Estimated by a model fitted to DFT

Pm-3m Cu3Au(100) on Fm-3m Pb(100) by estimated r²SCAN+rVV10 → work of separation 1.92 J/m²
Fm-3m Ag(110) on P-62m TaN(11-20) by estimated r²SCAN+rVV10 → work of separation 1.38 J/m²
α-Ti$_{2}$Se (010) covered by tetragonal Ta$_{2}$Si (211) by estimated r²SCAN+rVV10 → work of separation 3.28 J/m²
cubic Rb$_{2}$PbCl$_{6}$ (111) covered by face-centered cubic Ac (111) by estimated r²SCAN+rVV10 (remark: this method failed a lab check: work of separation) → work of separation 2.86 J/m²
tetragonal copper zinc germanium sulfide (001)/wolframite indium niobate (110) by estimated r²SCAN+rVV10 → work of separation 0.68 J/m²
rhombohedral KYS$_{2}$ (10$\bar{1}$4) covered by cubic ZrIr$_{3}$ (100) by estimated r²SCAN+rVV10 (remark: this method failed a lab check: work of separation) → work of separation 1.7 J/m²
inverse perovskite Ti$_{3}$AlN (110) covered by face-centered cubic Rh (100) by estimated r²SCAN+rVV10 → work of separation 5.96 J/m²
α-NaFeO2-type KBiS$_{2}$ (11$\bar{2}$0) covered by tetragonal TiAl$_{3}$ (001) by estimated r²SCAN+rVV10 (remark: this method failed a lab check: work of separation) → work of separation 1.57 J/m²